Estimates from a network trained on simulations for real and hypothetical materials (not first-principles results):

When a TiCoZn2(112) slab [I4/mmm, no. 139] is calculated with ML-DFT (r2SCAN), the ΔE_F* (r2SCAN) is -1.97 eV. When As_S in AsSF [P2_1/m, no. 11] is calculated with ML-hybrid DFT (HSE06) (remark: further charges may be stable), the (+/0) level relative to the valence band maximum is 0.62 eV. We ran ML-hybrid DFT (HSE06) on SrCaBN2Cl [P2_1/m, no. 11] and found that its electronic contribution to the dielectric constant is 3.29. We ran ML-DFT (r2SCAN) on Sc2Al6Co16Si3 [I-42m, no. 121] and found that its B0 is 171 GPa. When Li3Ta2TlGa2O11 [Pbca] is calculated with ML-r2SCAN+rVV10, the E_f is -2.40 eV atom⁻¹. We ran ML-r2SCAN+rVV10 with HSE06 band edges on the Bi(0001)–Si-terminated La2SiO5(010) (X1 oxyorthosilicate type) interface and found that its electron Schottky barrier is 2.64 eV. We ran ML-DFT (r2SCAN) on a Li2CaMn3O8(100) slab [P4_332, no. 212] and found that its valence band maximum below the vacuum level is 5.15 eV. When a RbAgCO3(111) slab [Ibca, no. 73] is calculated with ML-r2SCAN+U, the surface energy γ is 0.30 J/m2.